ML-HSE06+SOC gives Si0.125Ge0.875/Si0.59375Ge0.40625 on In0.0625Al0.9375P(001) (remark: this method failed a lab check) a ΔEc (Si0.59375Ge0.40625 relative to Si0.125Ge0.875) of -0.2 eV.
ML-RPBE gives the (312) face of dicobalt boride in I4/mcm a workfunction of 4.6 eV.
ML-r2SCAN+rVV10 predicts that SiAs2 in bilayer form (remark: this method failed a lab check) has a reversible work of separation per unit interface area of 0.29 J m⁻².
ML-PBEsol predicts that Y7NiGe14Rh34W in P-3m1 has a K0 of 196 GPa.
ML-r2SCAN with HSE06 band edges gives the Pt7Cu/β-Ga2O3(100) contact (remark: this method failed a lab check) a φBn of 1.0 eV.
ML-r²SCAN predicts that the (001) surface of Cs2UO4 in I4/mmm (from the bulk band edges) has an E_vac − E_VBM of 3.5 eV.
ML-r2SCAN+rVV10 with HSE06 band edges gives Sr(111) deposited on LaScO3(001) a φBn of 1.3 eV.
ML-r2SCAN+rVV10 gives L12 Ni3Si(110) on hexagonal MoSe2(0001) (remark: this method failed a lab check) a work of separation (WoS) of 1.5 J m⁻².
ML-r²SCAN predicts that ordered YTe0.5S0.5 in R3m has a predicted electronic band gap of 0.0 eV.
ML-r²SCAN predicts that Zn3SnS2F6 in P-3m1 has an electron band mass of 0.5 mₑ.
ML-r2SCAN+rVV10 predicts that Fe(110) deposited on Sr-terminated SrZrO3(101) (remark: this method failed a lab check) has an interfacial cleavage energy of 1.3 J m⁻².
ML-r2SCAN+rVV10 predicts that InSBr in bilayer form (remark: this method failed a lab check) has a reversible work of separation per unit interface area of 0.20 J m⁻².
ML-r2SCAN+rVV10 predicts that CsInSb4 in Fdd2 has a shear elastic modulus of 12 GPa.
ML-r²SCAN predicts that a dilute As impurity in iron in I-43m has a heat of solution ΔH_sol from the pure element of 0.0 eV.
ML-r2SCAN+rVV10 gives a-SnO2–GeO2–WO3 (80 mol% SnO2, 13 mol% GeO2, 7 mol% WO3) (remark: a learned potential made the glass) a mass per unit volume of 6.3 g cm⁻³.
ML-r2SCAN+rVV10 predicts that CdSiAsP in Cc (for T = 300 K) has a lattice thermal conductivity without isotope scattering of 10 W m⁻¹ K⁻¹.